Surrogate-model predictions for materials that may not exist.

Ti2H4LiO5As (1 0 0) (P21/c, no. 14), from the bulk band edges; ML-HSE06; IP 5.72 eV
yttrium niobate (1 1 -1) (C2/c, no. 15), from the bulk band edges; ML-r2SCAN; IP 5.82 eV
TiCoMg30O32 (1 1 1) (P4/mmm, no. 123), from the bulk band edges; ML-r2SCAN+U; IP 3.18 eV
disodium oxide (1 0 3) (Imma, no. 74), from the bulk band edges; ML-r2SCAN; IP 2.98 eV
CaBa2TeO6 (1 1 0) (Fm-3m, no. 225), from the bulk band edges; ML-r2SCAN; IP 6.08 eV
SnCaAg2F8 (1 0 0) (P-1, no. 2), from the bulk band edges; ML-HSE06; IP 7.37 eV
TiZr2Ba2O8 (1 0 -1) (Cm, no. 8), from the bulk band edges; ML-r2SCAN; IP 5.42 eV
Tl2Mo4O13 (R3), (11-20) surface, from the bulk band edges; ML-r2SCAN+U; IP 7.49 eV
ZnCoO3 (1 0 0) (Pnma, no. 62), from the bulk band edges; ML-HSE06; IP 7.58 eV
calcium telluride (1 1 0) (Fm-3m, no. 225), from the bulk band edges; ML-HSE06; IP 5.02 eV
Sn3Ba2O8 (0 1 0) (P21/c, no. 14), from the bulk band edges; ML-HSE06; IP 6.08 eV
C16H10N4O8Zn2 (1 1 -1) (P21/c, no. 14), from the bulk band edges; ML-r2SCAN+rVV10; IP 6.63 eV
Tm6WO12 (R-3), (21-34) surface, from the bulk band edges; ML-r2SCAN (remark: 4f levels left out); IP 5.93 eV
MnBF5 (0 1 0) (C2/c, no. 15), from the bulk band edges; ML-r2SCAN+U; IP 7.51 eV
Mg2CdTe3 (Cc), (010) surface, from the bulk band edges; ML-r2SCAN+rVV10; IP 6.00 eV
YTaO8Se2 (0 1 0) (Cmce, no. 64), from the bulk band edges; ML-HSE06; IP 7.54 eV
Cu3YO6 (0001) (P-3m1, no. 164), from the bulk band edges; ML-HSE06; IP 8.20 eV
orthorhombic dicalcium germanide (1 0 0), from the bulk band edges; ML-HSE06; IP 2.43 eV
Cd2Zn8Te5Se5 (01-12) (P3m1, no. 156), from the bulk band edges; ML-r2SCAN+rVV10; IP 5.18 eV
WFeO3F2 (0 0 1) (Cmcm, no. 63), from the bulk band edges; ML-r2SCAN+U; IP 6.23 eV
RbNaTiO3 (C2/c), (100) surface, from the bulk band edges; ML-r2SCAN; IP 3.81 eV
BaGe2O4 (10-11) (P3, no. 143), from the bulk band edges; ML-r2SCAN; IP 5.36 eV
NbCs3Te4 (1 1 0) (Pnma, no. 62), from the bulk band edges; ML-HSE06; IP 4.50 eV
MoInN3 (1 0 1) (C2/c, no. 15), from the bulk band edges; ML-HSE06; IP 6.49 eV